Machine-learning estimates, not calculations

## Al2O3(11−20) (corundum structure)/Bi(0001) interface
ML-estimated r2SCAN+rVV10 results
remark: this method failed a lab check: a work of adhesion's change between two substrates
ideal work of separation (W_sep): 0.37 J m-2